Q: What does ML-r²SCAN with HSE06's shift give for amorphous (Al2O3)0.516(MgO)0.413(Nb2O5)0.071 (remark: a learned potential made the glass; this method failed a lab check)?
A: The predicted Tauc gap is 4.7 eV.

Task: estimate the ML-r²SCAN with HSE06's shift result for amorphous (SrO)0.639(Y2O3)0.306(Nb2O5)0.054 (remark: a learned potential made the glass; this method failed a lab check).
Answer: predicted Tauc gap 4.5 eV